Approximate values from a learned model (not calculations).

[ML-r2SCAN+rVV10] Si-Sr-H glass (13 at.% Sr and 4 at.% H, balance Si, 2.265 g/cm3) (remark: a learned potential made the glass): Young's modulus = 84 GPa